Estimated by a model fitted to DFT

crystal	symmetry	system	theory	remark	result
monoclinic HfO2	P21/c	Be substituting for Hf paired with one Sr atom in place of a host Hf atom at nearest-neighbour distance	ML-estimated HSE06	shallow levels aren't counted	transition level above valence band (-2/-4) 2.41 eV
diamond cubic Si	-	nearest-neighbour configuration of the Se_Si substitutional defect and a single Ag atom replacing Si	ML-predicted HSE06	shallow levels aren't counted	thermodynamic +1/0 level above the valence band 0.42 eV
monoclinic ZrO2	P21/c	1NN complex of the F_O substitutional defect with the Zr interstitial	estimated HSE06	shallow levels aren't counted	location of ε(+3/+2) above the valence band edge 4.01 eV
TaN	P-6m2	Mo_N with a neighbouring V_N, WC-type	surrogate r2SCAN	-	migration enthalpy 4.93 eV
bixbyite In2O3	-	nearest-neighbor pair of Zn on the In site and an Ag atom occupying an In site	ML-predicted HSE06	-	binding energy (positive if they attract) (Ag_In(-2) + Zn_In(-1) → Ag_In–Zn_In(-3)) -0.67 eV
wurtzite GaN	-	As on Ga's site next to interstitial Co	ML-estimated HSE06	shallow levels aren't counted	+4/+3 charge-state transition energy above the VBM 0.59 eV
h-BN	-	La-on-B substitution with the Li interstitial as its nearest neighbour	estimated HSE06	-	binding energy for La_B(0) + Li_i(+1) → La_B–Li_i(+1) 1.2 eV
3C-SiC	-	Ge occupying one Si site and the Pd_C substitutional defect on neighbouring sites	surrogate HSE06	-	fixed-charge binding energy for Ge_Si(0) + Pd_C(-1) → Ge_Si–Pd_C(-1) 0.12 eV
θ-Al2O3	-	nearest-neighbour configuration of Cl occupying one O site and an interstitial Cu atom	ML-HSE06	shallow levels aren't counted	transition level for +4/+3 relative to the VBM 0.14 eV
Hf0.5Zr0.5O2 in hafnia's polar orthorhombic form, with Hf and Zr in alternate (001) planes	-	As_Hf substitutional defect and a single Lu atom replacing Zr on neighbouring sites	estimated HSE06	-	reaction energy gain for As_Hf(-1) + Lu_Zr(-1) → As_Hf–Lu_Zr(-2) 0.04 eV
C	Fd-3m	migration of interstitial Si, diamond-cubic, charge +2	estimated r2SCAN	-	migration enthalpy 2.67 eV
zinc-blende GaAs	F-43m	Zn substituting for Ga paired with interstitial Mn	ML-estimated HSE06	-	binding energy for all-neutral constituents 1.4 eV
SnO2	-	diffusing N interstitials [-1], rutile	estimated r2SCAN	-	long-range migration barrier 1.62 eV
cubic ZnTe	-	O_Te-Mn_i complex	estimated HSE06	shallow levels aren't counted	+1/0 thermodynamic level below the CBM 0.7 eV
B4 ZnO	-	C on O's site next to Zr on Zn's site	ML-predicted HSE06	shallow levels aren't counted	E(+2/+1) − E_VBM 0.73 eV
β-Ga2O3	-	Mg occupying one Ga site directly beside an extra K atom between lattice sites	ML-HSE06	-	binding energy (Fermi level at the host's own trapped hole's level) 0.19 eV
zinc-blende InP	F-43m	complex of beryllium in place of one indium atom and an extra, interstitial cobalt atom	ML-predicted HSE06	-	binding energy associated with Be_In(-1) + Co_i(+2) → Be_In–Co_i(+1) 1 eV
InGaZnO4	P2/m	interstitial I diffusion, ordered crystalline, charge -1	ML-predicted r2SCAN	-	energy barrier for diffusion (excluding formation) 0.9 eV
LaAlO3	-	interstitial Au in the -1 charge state, rhombohedral	ML-estimated HSE06	-	migration enthalpy 1.24 eV
BeO	-	Nb substituting Be and migrating via a Be vacancy carrying total charge +1, wurtzite	estimated HSE06	-	migration energy 2.71 eV
wurtzite AlN	-	Li on the Al sublattice as a nearest neighbour of a vacancy on the Al sublattice	estimated HSE06	-	binding energy (positive if they attract) (Fermi level at the conduction band's bottom) -2.38 eV
hexagonal La2O3	P-3m1	extra O atom between lattice sites and C on the La sublattice side by side	ML-predicted HSE06	shallow levels aren't counted	transition level above valence band (-3/-5) 4.42 eV
CuAu-I ordered InGaAs2	P-4m2	O on As's site next to Ta on Ga's site, an ordered alloy	surrogate HSE06	shallow levels aren't counted	ε(+1/0) above the valence band maximum 0.63 eV
α-quartz SiO2	-	1NN complex of Ca at a site normally held by Si with S at a site normally held by O	ML-predicted HSE06	-	neutral-state association energy 3.74 eV